AsPH2S4 (Cm) was studied in ML-r2SCAN and r2SCAN+rVV10, where its high-frequency dielectric constant equals 4.6.
the Hf (0001)/SnSe monolayer contact was studied in ML-r2SCAN+rVV10, where its unrelaxed work of separation W_sep equals 4.1 J m-2.
ErAu on top of Ga₂AsP (110) was studied in ML-r²SCAN, where its interface energy E_int equals -0.2 J m-2.
Cs₂NaCuF₆ (I4/mmm) was studied in ML-r2SCAN+U and HSE06, where its static relative permittivity equals 6.1.
the MnNi₅IrW₉ (211) surface (Pm3̄n) was studied in ML-r²SCAN, where its electron work function equals 4.5 eV.
K₂HCdBr₅ (Cmc2₁) was studied in ML-r2SCAN+rVV10, where its conduction-band effective mass equals 0.4 m0.
FrTl₅Br₆ (C2/m) was studied in ML-r2SCAN+rVV10, where its effective mass of holes equals 0.8 m0.
One cobalt and one scandium atom with their lattice sites swapped in ScCoPtSn (F4̄3m) (charge: 0) was studied in ML-r²SCAN, where its energy cost of swapping two nearby atoms equals 1.8 eV.